Surrogate-model predictions

Pm-3n V3Sn(100)/P21/m NbSe3(001) interface / ML-predicted r²SCAN+rVV10 / work of separation W_sep: 2.4 J m-2
Pbcn Mo2C(010)/R-3 Ba2BiSbO6(10-14) interface / ML-predicted r²SCAN+rVV10 (remark: this method failed a lab check: work of separation) / work of separation W_sep: 2.5 J m-2
P63/mmc Co(10-11)/Pm-3m LaPb3(110) interface / ML-predicted r²SCAN+rVV10 / work of separation W_sep: 2.3 J m-2
P21/m TiS3(10-1)/F-43m BAs(110) interface / ML-predicted r²SCAN+rVV10 / work of separation W_sep: 0.9 J m-2
Pm-3m RbAu(110) on P3121 BaZnO2(10-12) / ML-predicted r²SCAN+rVV10 / work of separation W_sep: 0.8 J m-2
Cmcm VB(010)/R-3m KErTe2(0001) interface / ML-predicted r²SCAN+rVV10 (remark: this method failed a lab check: work of separation) / work of separation W_sep: 0.4 J m-2
Im-3m Mo(110)/Fd-3m Ti2C(110) interface / ML-predicted r²SCAN+rVV10 / work of separation W_sep: 4.2 J m-2
Cmcm ScGe(111)/R-3c LaCuO3(11-20) interface / ML-predicted r²SCAN+rVV10 / work of separation W_sep: 3.2 J m-2
Li(110) on BaWO4(001) (scheelite structure) / ML-predicted r²SCAN+rVV10 (remark: this method failed a lab check: a work of adhesion's change between two substrates) / work of separation W_sep: 0.9 J m-2
P63/mmc Pt2B(10-10) on P63/mmc NiAs(10-11) / ML-predicted r²SCAN+rVV10 / work of separation W_sep: 2.5 J m-2
P6/mmm TiB2(0001) on R-3m B6As(01-12) / ML-predicted r²SCAN+rVV10 (remark: this method failed a lab check: work of separation) / work of separation W_sep: 5.2 J m-2
P-1 HfZrO4(001) [baddeleyite (001)]/P-3m1 SrMg2As2(0001) interface / ML-predicted r²SCAN+rVV10 / work of separation W_sep: 1.6 J m-2
I4/mmm In(110)/Pm-3m PdCu3(100) interface / ML-predicted r²SCAN+rVV10 / work of separation W_sep: 2.5 J m-2
P4/mmm CoPt(001)/I4/mmm Bi2O2Se(101) interface / ML-predicted r²SCAN+rVV10 (remark: this method failed a lab check: work of separation) / work of separation W_sep: 1.9 J m-2
Im-3m Na(111)/Pm-3m Ti3AlC(110) interface / ML-predicted r²SCAN+rVV10 / work of separation W_sep: 1.3 J m-2
Im-3m V(110)/I4/mcm Ni2B(101) interface / ML-predicted r²SCAN+rVV10 / work of separation W_sep: 5 J m-2
Pm-3m Fe4N(100)/Pm-3m KMgF3(100) interface / ML-predicted r²SCAN+rVV10 (remark: this method failed a lab check: work of separation) / work of separation W_sep: 1.1 J m-2
I4/mmm TiH2(112)/Pnma Ir2Si(010) interface / ML-predicted r²SCAN+rVV10 / work of separation W_sep: 3.5 J m-2
Fd-3m PrPt2(100)/Im-3m Li(100) interface / ML-predicted r²SCAN+rVV10 / work of separation W_sep: 2.3 J m-2
Fm-3m LiBr(100)/P4mm BaTiO3(110) interface / ML-predicted r²SCAN+rVV10 / work of separation W_sep: 0.7 J m-2
I41md TaAs(103)/P-6m2 MoC(10-10) interface / ML-predicted r²SCAN+rVV10 / work of separation W_sep: 2.4 J m-2
Pm-3m LaZn(110)/Fd-3m Ca2Nb2O7(110) interface / ML-predicted r²SCAN+rVV10 (remark: this method failed a lab check: work of separation) / work of separation W_sep: 1.4 J m-2
I4/mmm VNi3(001)/I4/mmm Mn3Ga(001) interface / ML-predicted r²SCAN+rVV10 / work of separation W_sep: 4.4 J m-2
Im-3m Cs(110)/Pnma PdGe(101) interface / ML-predicted r²SCAN+rVV10 / work of separation W_sep: 1.1 J m-2